Estimated by a model fitted to DFT

When migration of the Sr_Zn–V_Zn pair in wurtzite zinc oxide (q=-2) is calculated with ML-r²SCAN, the migration barrier is 1.48 eV.
We ran surrogate r²SCAN on Sc_i diffusion in rock-salt magnesium oxide (q=+3) and found that its migration barrier is 2.12 eV.